Provenance: each value below was estimated by a machine-learned model emulating the named method, and none was calculated or measured. Some random noise has been added.

Method: surrogate r2SCAN+rVV10; property: relaxed separation work (lower of the values for leaving the impurity on the film or on the substrate); structure: the Ir(111)/MoB2(10-14) (rhombohedral MoB2 structure) junction incorporating 8.6e14 atoms/cm² of H (remark: this method has passed no lab check, and failed one on pairs that react); value: about 2.4 J/m2.
Modelling the Cd(0001)/TiO2-ended cubic perovskite-type BaTiO3(001) boundary decorated with B at an areal density of 10.5 nm^-2 (remark: not checked against measurements) with surrogate r2SCAN, one finds that the relaxed work of separation (cost per unit area of detaching the film, with the impurity on the more favourable face) is 1.18 J/m2.
Applied to the Al(001)/C49-type TiSi2(001) boundary decorated with B at an areal density of 3.2 nm^-2 (remark: this method has passed no lab check, and failed one on pairs that react), surrogate r2SCAN+rVV10 gives the relaxed work of adhesion as 2.0 J/m².
Applied to rock salt-type SrO(001) covered first with 13.5 B atoms per square nanometre and then with In(101) (remark: this method failed a lab check: a work of adhesion's change between two substrates), surrogate r2SCAN+rVV10 gives the relaxed film-substrate work of separation as 1.2 J/m2.
In the case of tetragonal zirconia-type ZrO2(001) covered first with 1.2e15 atoms/cm² of C and then with Ag(111) (remark: not checked against measurements), the relaxed separation energy per unit area from surrogate r2SCAN is 0.4 J/m².
Q: What is the surrogate r2SCAN relaxed separation work for an interface holding S at a dose of 9.4e14 cm^-2 between AgMg(110) and ZrO2(111) (baddeleyite structure) (remark: not checked against measurements)? A: 0.69 J/m2.
The surrogate r2SCAN work of separation (relaxed separated slabs minus the joined interface, per unit area, with the impurity on its preferred side) for RuAl(110) on MoC(10-10) (tungsten carbide structure) with 10.9 atoms/nm² of B trapped beneath the film (remark: not checked against measurements) is 3.29 J/m2.
At the surrogate r2SCAN level, the work of separation for an interface holding F at 1 monolayer coverage between Sn(100) and CuAl2-type Ni2B(101) (remark: not checked against measurements) is 1.00 J/m2.
Modelling Mo(110) in contact with ζ-Fe2N-type Mo2C(101) across an interface containing 4.7e14 atoms/cm² of S (remark: not checked against measurements) with surrogate r2SCAN, one finds that the work of separation is 1.68 J/m².
In surrogate r2SCAN, the relaxed film-substrate work of separation associated with the TiAl(101)/Ti-ended Ti5Si3(10-11) (Mn5Si3 structure) boundary decorated with 1/3 ML of S (remark: not checked against measurements) is 1.2 J/m².
If surrogate r2SCAN is used for C-ended tungsten carbide-type WC(0001) coated with Cu(001), with 7.8 atoms of O per square nanometre at the boundary (remark: not checked against measurements), the resulting relaxed work of adhesion is 2.1 J/m2.
The surrogate r2SCAN+rVV10 prediction for the work of adhesion (energy per area to part the interface into relaxed surfaces, leaving the impurity where the energy is lower) of the Bi(0001)/W-ended WC(0001) (tungsten carbide structure) junction incorporating O impurities at 1.3e15 cm⁻² (remark: this method has passed no lab check, and failed one on pairs that react) is 0.7 J/m2.
What does surrogate r2SCAN give for the work of separation after relaxation of the Al(111)-on-Nb-ended aluminium diboride-type NbB2(0001) interface carrying Mg at 6.9 atoms per nm² (remark: not checked against measurements)? about 2.4 J/m2.
For a film of Sb(0001) on Ta-ended Ta2N(10-11) (ε-Fe2N structure) with N at an areal density of 7.1 nm^-2 at the interface (remark: not checked against measurements), the relaxed work of separation (cost per unit area of detaching the film, with the impurity on the more favourable face) at the surrogate r2SCAN level of theory is 0.5 J/m².
At the surrogate r2SCAN+rVV10 level, the relaxed work of adhesion for the W(110)/fluorite-type CaF2(111) junction incorporating a sheet density of 2.6e14 Cl atoms per cm² (remark: this method failed a lab check: a work of adhesion's change between two substrates) is about 0.4 J/m2.
The relaxed work of adhesion that surrogate r2SCAN+rVV10 assigns to Nb(110) on NaCl(110) (rock salt structure) with 4.6e14 Cl atoms per square centimetre where the two meet (remark: this method failed a lab check: a work of adhesion's change between two substrates) is 0.6 J/m².
